TiB2/AlN(0001) metal-semiconductor junction by ML-r2SCAN with HSE06 band edges (remark: this method failed a lab check) => n-SBH 3.3 eV
Zr5Ge3/ZnO(0001) metal-semiconductor junction by ML-r2SCAN with HSE06 band edges (remark: this method failed a lab check) => n-SBH -0.8 eV
VIr/O-terminated diamond(100) metal-semiconductor junction by ML-r2SCAN with HSE06 band edges (remark: this method failed a lab check) => n-SBH 3.2 eV
Pt2Sn3/diamond(110) metal-semiconductor junction by ML-r2SCAN with HSE06 band edges (remark: this method failed a lab check) => n-SBH 4.1 eV
YIr/β-Ga2O3(100) metal-semiconductor junction by ML-r2SCAN with HSE06 band edges (remark: this method failed a lab check) => n-SBH 0.1 eV
Ti5Ge3/InAlP2(110) metal-semiconductor junction by ML-r2SCAN with HSE06 band edges (remark: this method failed a lab check) => n-SBH 0.9 eV
EuSi2/Si(111) metal-semiconductor junction by ML-r2SCAN with HSE06 band edges (remark: this method failed a lab check) => n-SBH 0.5 eV
Au3In on 6H-SiC(0001) by ML-r2SCAN with HSE06 band edges (remark: this method failed a lab check) => n-SBH 1.3 eV
WNi4/H-terminated diamond(111) metal-semiconductor junction by ML-r2SCAN with HSE06 band edges (remark: this method failed a lab check) => n-SBH 4.7 eV
ScAl3/Ga2AsSb(001) metal-semiconductor junction by ML-r2SCAN with HSE06 band edges (remark: this method failed a lab check) => n-SBH 0.0 eV
NbZn3/InGaP2(001) metal-semiconductor junction by ML-r2SCAN with HSE06 band edges (remark: this method failed a lab check) => n-SBH 0.8 eV
PdSb on AlGaSb2(001) by ML-r2SCAN with HSE06 band edges (remark: this method failed a lab check) => n-SBH 0.5 eV
Ru2Si on β-Ga2O3(100) by ML-r2SCAN with HSE06 band edges (remark: this method failed a lab check) => n-SBH 0.4 eV
LaPt5/AlGaAs2(001) metal-semiconductor junction by ML-r2SCAN with HSE06 band edges (remark: this method failed a lab check) => n-SBH 1.0 eV
LaPd5 on GaAs(001) by ML-r2SCAN with HSE06 band edges (remark: this method failed a lab check) => n-SBH 0.7 eV
TaPd3 on Ge(111) by ML-r2SCAN with HSE06 band edges (remark: this method failed a lab check) => n-SBH 0.6 eV